Estimated by a model fitted to DFT

{"formula": "beta-Ga2O3", "sg": "C2/m", "case": "vacancy of Ga next to interstitial Co", "xc": "ML-predicted hybrid DFT (HSE06)", "binding energy Eb for v_{Ga}^{0} + Co_{i}^{+2} ⇌ (v_{Ga}–Co_{i})^{+2} (isolated defects minus complex) [eV]": 2.4}
{"formula": "4H-SiC", "case": "vanadium replacing Si neighboring W replacing Si", "xc": "estimated hybrid DFT (HSE06)", "binding energy Eb for p-type limit, EF = Ev (isolated defects minus complex) [eV]": -0.76}
{"formula": "wurtzite GaN", "sg": "P6_3mc", "case": "La replacing Ga neighboring Na in an interstitial position (La_{Ga}–Na_{i})", "xc": "ML-hybrid DFT (HSE06)", "binding energy Eb for neutral defects (isolated defects minus complex) [eV]": 0.18}
{"formula": "rutile GeO2", "sg": "P4_2/mnm", "case": "Ca replacing Ge neighboring Cl in an interstitial position (Ca_{Ge}–Cl_{i})", "xc": "ML-estimated hybrid DFT (HSE06)", "binding energy Eb for Ca_{Ge}^{-2} + Cl_{i}^{+1} ⇌ (Ca_{Ge}–Cl_{i})^{-1} (isolated defects minus complex) [eV]": 1.55}